Estimated by a model fitted to DFT

When Te on N's site next to interstitial C in alpha-GaN is calculated with estimated HSE06, the binding energy (positive if they attract) (Fermi level at the conduction band's bottom) is 0.81 eV.
We ran ML-estimated HSE06 on substitutional gallium on the oxygen sublattice next to zirconium in place of one aluminum atom in α-Al2O3 [R-3c] and found that its E_B (neutral) is 3.51 eV.
We ran ML-predicted HSE06 on the Mn_i defect in the first coordination shell of B substituting for Ge in germanium and found that its binding energy evaluated at the valence band's top is 0.7 eV.
We ran surrogate HSE06 on the first-neighbour pair formed by a single Y atom replacing Si and the Si monovacancy in α-quartz SiO2 [P3221] and found that its neutral complex dissociation energy is 3.55 eV.
We ran ML-estimated HSE06 on the Al-on-Ti substitution and the Re_Ti substitutional defect on neighbouring sites in rutile TiO2 [P42/mnm] and found that its binding energy (Fermi level at mid-gap) is 0.28 eV.
When a complex of In at a Ga site and Zn at a Ga site in β-Ga2O3 [C2/m] is calculated with ML-predicted HSE06, the binding energy when E_F lies at mid-gap is 0.02 eV.
We ran estimated HSE06 on a nearest-neighbor pair of Co replacing a C atom and a B atom occupying a C site in diamond and found that its binding energy of the pair in charge state -1 is -0.08 eV.
When the nearest-neighbour pair of the Cl_O substitutional defect and the P-on-Zr substitution in monoclinic ZrO2 [P21/c] is calculated with estimated HSE06, the association energy for Cl_O(+1) + P_Zr(+1) → Cl_O–P_Zr(+2) is 1.06 eV.
We ran surrogate HSE06 on a complex of gallium replacing an arsenic atom and magnesium substituting for gallium in ZB GaAs and found that its binding energy, neutral complex from neutral partners is 0.9 eV.
When P on the Zn sublattice adjacent to Re substituting for Zn in zincite (ZnO) is calculated with surrogate HSE06, the binding energy (positive if they attract) (P_Zn(+1) + Re_Zn(+1) → P_Zn–Re_Zn(+2)) is -0.04 eV.